Machine-learning estimates, not calculations

Compound; Method; Remark; Result
CsCl-type TmTl(100)/tetragonal ZrS(001) interface; ML-estimated r2SCAN+rVV10; -; interface separation energy 2.1 J/m^2
cubic MgAl2O4(110)/cubic PtP2(110) interface; ML-estimated r2SCAN+rVV10; -; interface separation energy 1.3 J/m^2
Ba(110) on WSi-terminated W5Si3-type W5Si3(110); ML-estimated r2SCAN+rVV10; this method has passed no lab check, and failed one on pairs that react; work of interfacial separation per unit area 2.1 J/m^2
cubic ThN(100)/hexagonal Ta4AlC3(0001) interface; ML-estimated r2SCAN+rVV10; -; interface separation energy 2.3 J/m^2